About these data: all values are estimated by a machine-learned model of the named method and are neither calculated nor measured. Some random noise has been added.

Checked the estimated HSE06 defect-defect binding energy for a defect pair in SiGe, ordered as zinc blende (the real alloy is random) with S at an interstitial site next to the H_Ge substitutional defect (remark: all defects neutral) and got 3.20 eV.
At the estimated HSE06 level, the neutral complex binding energy for Nb occupying one Si site and interstitial Na side by side in SiGe is about 1.6 eV.
Entry for the complex formed when an extra Mo atom between lattice sites joins a complex of one vacancy and two Al on adjoining lattice sites in germanium (remark: all defects neutral): estimated HSE06 interstitial-to-cluster binding energy = 2.20 eV.
For the Nb interstitial with a single Mn atom replacing Ge as its nearest neighbour in Ge (remark: all defects neutral), the binding energy at the estimated HSE06 level of theory is 3.2 eV.
What does estimated HSE06 give for the neutral complex binding energy of the Li_i defect in the first coordination shell of the Pt_Ge substitutional defect in SiGe, ordered as zinc blende (the real alloy is random)? about 1.49 eV.
For reference, the estimated HSE06 stepwise interstitial binding energy for a monovacancy with two N substituted in its first shell in Ge after capturing interstitial Ag (remark: all defects neutral) is 3.81 eV.
In estimated HSE06, the attachment energy (one extra neutral interstitial joining a neutral cluster, positive if bound) associated with the Mn_i defect bound to a dopant-vacancy complex of composition Zn3V in silicon is about 2.28 eV.
The estimated HSE06 number for the stepwise interstitial binding energy of Zr at an interstitial site added to a vacancy whose nearest neighbours include four Sn in Si (Fd-3m) (remark: all defects neutral) is 1.2 eV.
The estimated HSE06 vacancy-dopant cluster binding energy (amount by which the neutral cluster lies below all its isolated neutral parts) for a dopant-vacancy complex of composition S2InV in Si (Fd-3m) is 7.60 eV.
Within estimated HSE06, the defect-pair binding energy for vanadium occupying one Ge site next to B at an interstitial site in SiGe, ordered as zinc blende (the real alloy is random) (remark: all defects neutral) comes to about 2.3 eV.
The estimated HSE06 total neutral-cluster binding energy for a dopant-vacancy complex of composition SeBeV in germanium is 3.6 eV.
Q: What is the estimated HSE06 binding energy for SiGe, ordered as zinc blende (the real alloy is random) containing the Li_Si substitutional defect and As occupying one Si site as nearest neighbours (remark: all defects neutral)? A: about 1.1 eV.
In estimated HSE06, the cumulative binding energy associated with the dopant-decorated vacancy AlTe3V in Si (Fd-3m) (remark: all defects neutral) is 9.7 eV.
When the nearest-neighbour pair of F occupying one Si site and Li at a site normally held by Si in SiGe (F-43m) (remark: all defects neutral) is treated with estimated HSE06, the pairwise binding energy is about 1.67 eV.
If estimated HSE06 is used for the complex formed when an interstitial Ru atom joins a vacant site bordered by two B in substitutional positions in silicon, the resulting interstitial trapping energy (energy before capture minus energy after, neutral charge states throughout) is 4.1 eV.
